Estimates, from a fitted model

Columns: ML-estimated melting point [K]; ML-estimated shear modulus [GPa]
CsK<sub>3</sub>Cd<sub>3</sub>Pd<sub>2</sub>Cl<sub>14</sub>: 707 8.6
Sb5Te24 (I-43m): 656 12.4
CdBi: 454 13.2
Tl<sub>2</sub>Sn(SbSe<sub>3</sub>)<sub>2</sub>: 746 12.8
NdOs<sub>4</sub>Si<sub>12</sub>: 1924 107
NdSb<sub>3</sub>SBrCl<sub>9</sub>: 578 10.1
TlCl3: 437 6.1
Ge4(Sn2Se6)3: 867 14.8
SbF<sub>5</sub>: 374 14.5
La<sub>4</sub>Pd<sub>3</sub>: 1117 13.2
MnPtIn: 1450 33.9
BaSnCl<sub>4</sub>: 741 11.4
AsN<sub>5</sub>: 348 9.4
AgFeGe: 1016 39.1
Re<sub>3</sub>O: 2429 153
RbCaBr<sub>3</sub>: 970 9.3